{"compound": "amorphous Si0.6Sn0.4O1.22N0.52/SiGe3 stack", "method": "ML-r2SCAN with hybrid band edges", "remark": "a learned potential made the glass; this method failed a lab check", "electron barrier height [eV]": 1.19}
{"compound": "amorphous Hf0.8Be0.2O1.8/monolayer MoTe2 stack", "method": "ML-r2SCAN with hybrid band edges", "remark": "a learned potential made the glass; this method failed a lab check", "electron barrier height [eV]": 1.93}
{"compound": "amorphous Tb2O3/monolayer MoS2 stack", "method": "ML-r2SCAN with hybrid band edges", "remark": "a learned potential made the glass; this method failed a lab check; 4f levels left out", "electron barrier height [eV]": 3.25}
{"compound": "amorphous La1O1.29N0.14 on Ga2AsP", "method": "ML-r2SCAN with hybrid band edges", "remark": "a learned potential made the glass; this method failed a lab check", "electron barrier height [eV]": 1.11}
{"compound": "amorphous Zr0.8Ba0.2O1.8 on 4H-SiC", "method": "ML-r2SCAN with hybrid band edges", "remark": "a learned potential made the glass; this method failed a lab check", "electron barrier height [eV]": 0.40}
{"compound": "amorphous Ge0.6Sc0.4N1.2/Ga2AsSb stack", "method": "ML-r2SCAN with hybrid band edges", "remark": "a learned potential made the glass; this method failed a lab check", "electron barrier height [eV]": 1.23}
{"compound": "amorphous Hf0.6Ta0.4O1.6Sb0.4 on 4H-SiC", "method": "ML-r2SCAN with hybrid band edges", "remark": "a learned potential made the glass; this method failed a lab check", "electron barrier height [eV]": 0.13}
{"compound": "amorphous B0.8Ba0.2O1.4/InAs stack", "method": "ML-r2SCAN with hybrid band edges", "remark": "a learned potential made the glass; this method failed a lab check", "electron barrier height [eV]": 4.50}
{"compound": "amorphous Nb0.9Nd0.1O2.4/GaAs stack", "method": "ML-r2SCAN with hybrid band edges", "remark": "a learned potential made the glass; this method failed a lab check; 4f levels left out", "electron barrier height [eV]": 0.67}
{"compound": "amorphous Al0.8Sm0.2O1.09N0.27/monolayer WSe2 stack", "method": "ML-r2SCAN with hybrid band edges", "remark": "a learned potential made the glass; this method failed a lab check; 4f levels left out", "electron barrier height [eV]": 1.73}
{"compound": "amorphous Sc0.8La0.2O1.5 on Ge", "method": "ML-r2SCAN with hybrid band edges", "remark": "a learned potential made the glass; this method failed a lab check", "electron barrier height [eV]": 2.73}
{"compound": "amorphous TixSi1−xO2 (x = 0.9)/4H-SiC stack", "method": "ML-r2SCAN with hybrid band edges", "remark": "a learned potential made the glass; this method failed a lab check", "electron barrier height [eV]": -0.23}
{"compound": "amorphous GexZr1−xTe2 (x = 0.6)/GaN stack", "method": "ML-r2SCAN with hybrid band edges", "remark": "a learned potential made the glass; this method failed a lab check", "electron barrier height [eV]": 0.75}
{"compound": "amorphous Sc0.7La0.3O1.5/GaN stack", "method": "ML-r2SCAN with hybrid band edges", "remark": "a learned potential made the glass; this method failed a lab check", "electron barrier height [eV]": 1.73}
{"compound": "amorphous LaPO4/monolayer MoS2 stack", "method": "ML-r2SCAN with hybrid band edges", "remark": "a learned potential made the glass; this method failed a lab check", "electron barrier height [eV]": 3.66}
{"compound": "amorphous Nb0.7Nd0.3O2.2/monolayer MoS2 stack", "method": "ML-r2SCAN with hybrid band edges", "remark": "a learned potential made the glass; this method failed a lab check; 4f levels left out", "electron barrier height [eV]": 1.27}
{"compound": "amorphous Ta0.9Dy0.1O2.4/GaN stack", "method": "ML-r2SCAN with hybrid band edges", "remark": "a learned potential made the glass; this method failed a lab check; 4f levels left out", "electron barrier height [eV]": 1.34}
{"compound": "amorphous Ti0.8Si0.2O1.71N0.19/InGaP2 stack", "method": "ML-r2SCAN with hybrid band edges", "remark": "a learned potential made the glass; this method failed a lab check", "electron barrier height [eV]": 0.81}
{"compound": "amorphous Tm0.7La0.3O1.29N0.14/GaN stack", "method": "ML-r2SCAN with hybrid band edges", "remark": "a learned potential made the glass; this method failed a lab check; 4f levels left out", "electron barrier height [eV]": 1.40}
{"compound": "amorphous MgSiO3/3C-SiC stack", "method": "ML-r2SCAN with hybrid band edges", "remark": "a learned potential made the glass; this method failed a lab check", "electron barrier height [eV]": 3.31}
{"compound": "amorphous Be0.7Nb0.3O1.45/GaN stack", "method": "ML-r2SCAN with hybrid band edges", "remark": "a learned potential made the glass; this method failed a lab check", "electron barrier height [eV]": 1.33}
{"compound": "amorphous Be0.6Y0.4O1.2/4H-SiC stack", "method": "ML-r2SCAN with hybrid band edges", "remark": "a learned potential made the glass; this method failed a lab check", "electron barrier height [eV]": 1.02}
{"compound": "amorphous Hf0.8Al0.2O1.9 on InGaAs2", "method": "ML-r2SCAN with hybrid band edges", "remark": "a learned potential made the glass; this method failed a lab check", "electron barrier height [eV]": 2.98}
{"compound": "amorphous Y0.9Zn0.1O1.45/4H-SiC stack", "method": "ML-r2SCAN with hybrid band edges", "remark": "a learned potential made the glass; this method failed a lab check", "electron barrier height [eV]": -0.27}